* C₁₂In₃₆AuBiI₁₂N₄ in P1̄, triclinic: ML-r²SCAN+rVV10 rigidity modulus 14.8 GPa
* PbSn₀.₅Ti₀.₅O₃/Sr₀.₅Ca₀.₅Zr₀.₅Hf₀.₅O₃ heterojunction, (001) orientation, at the in-plane lattice constant of SrSn₀.₇₅Ti₀.₂₅O₃: an ML model of a dielectric-dependent hybrid + spin-orbit coupling (remark: this method failed a lab check) conduction band lineup (Sr₀.₅Ca₀.₅Zr₀.₅Hf₀.₅O₃ measured from PbSn₀.₅Ti₀.₅O₃) 1.87 eV
* ZrCr₂/gallium antimonide (110) Schottky junction: ML-r2SCAN interfacial energy 0.20 J m⁻²
* Mg₂CrWO₆ in P2₁/c, monoclinic: ML-r²SCAN+U (remark: without LO-TO splitting) highest phonon wavenumber at q = 0 (without LO–TO splitting) 803 cm-1
* Be₇La₄Ge₆ in C2/m, monoclinic, (001) facet: ML-r2SCAN surface energy 1.08 J m⁻²
* RbCd₄P₃ in P1, triclinic, (011̄) facet: ML-r2SCAN IP 3.78 eV
* Sr2ZnGaN in P21/m, (10-1) surface: ML-r2SCAN work function Φ 2.77 eV
* Cs₂VSbSeS₄ in Pnma, orthorhombic: ML-r²SCAN and r²SCAN+rVV10 static k value 8.2
* Al4Te4SeS in I4/mcm, (001) surface: ML-r2SCAN surface energy 0.18 J m⁻²
* Sn₂GeO₆ in Immm, orthorhombic, (105) facet: ML-r2SCAN surface energy 1.23 J m⁻²
* Pd2Ge on GaAs(110): ML-r2SCAN interfacial energy 0.92 J m⁻²
* Cs₂Lu₂Sb₂S in P3m1, trigonal: ML-HSE06 predicted bandgap energy 0.82 eV
* C₉H₈Cl₃NO₂ in P1̄, triclinic, Ni_C defect, in the growth that favours it most: ML-r²SCAN with HSE06 band edges (remark: further charges may be stable) defect formation enthalpy with the Fermi energy at midgap 2.56 eV
* Ta3Al2Co3Ge in Fd-3m, (211) surface: ML-r2SCAN work function Φ 4.27 eV
* Bi in C2/m, dilute Ba solute: ML-r²SCAN+rVV10 enthalpy of solution from the pure element -1.81 eV
* amorphous Ta64In36 oxide: ML-r²SCAN with HSE06's shift (remark: a learned potential made the glass; this method failed a lab check) predicted Tauc gap energy ET 4.47 eV
* Ga₂BP₃O₁₂ in P6₃/m, hexagonal: ML-r2SCAN formation energy per atom -2.36 eV per atom
* La₂TbO₄ in Pna2₁, orthorhombic: ML-r²SCAN+U average electron effective mass 1.61 m0
* Hf₂Ru₅PtB in Cm, monoclinic: ML-r²SCAN, quasi-harmonic to first order direction-averaged linear expansion coefficient αL(300 K) computed with the r2SCAN functional 7.1 10⁻⁶/K
* Na₃GaSiO₅ in P3̄, trigonal: ML-HSE06 predicted bandgap energy 5.00 eV
* MgAlTlCr2Se6 in C2/m: ML-HSE06 ε∞ 8.5
* Al₂SiO₅(101)/vanadium(110) interface: ML-r²SCAN+rVV10 with HSE06 band edges barrier height ΦBn 2.44 eV
* Ti (titanium) in P6₃/mmc, hexagonal, dilute limit of Se doping: ML-r2SCAN enthalpy of solution from the pure element -1.10 eV
* gallium nitride–amorphous Y₀.₈Sc₀.₂O₁.₅ interface: ML-r²SCAN with hybrid band edges (remark: a learned potential made the glass; this method failed a lab check) conduction band lineup (Y₀.₈Sc₀.₂O₁.₅ measured from GaN) 1.43 eV
* Ge₅Si₃O in P6₃/mcm, hexagonal, (112̄2) facet: ML-r2SCAN work function Φ 4.73 eV
* BaPt(SO₄)₂ in C2/m, monoclinic: ML-r2SCAN formation energy per atom -1.66 eV per atom
* TmNaSe₂ in P2₁2₁2₁, orthorhombic, v_Na defect: ML-HSE06 (remark: further charges may be stable; 4f levels left out) (0/-) CTL above the VBM 0.14 eV
* Zr₃Cu₄Si₂/cadmium selenide (101̄0) Schottky junction: ML-r2SCAN interfacial energy -0.05 J m⁻²
* YZr₅N₆ in Cmmm, orthorhombic, (010) facet: ML-r2SCAN surface energy 1.49 J m⁻²
* Na₂K₂Cd₃O₅ in P1̄, triclinic: ML-r2SCAN formation energy per atom -1.33 eV per atom
* titanium monosilicide (001)/rhenium(0001) interface: ML-r²SCAN+rVV10 (remark: this method failed a lab check) ideal work of separation 4.14 J m⁻²
* SbO(AsO₄) in P2₁2₁2₁, orthorhombic, F_O defect: ML-HSE06 (remark: further charges may be stable) (0/-) CTL above the VBM 3.40 eV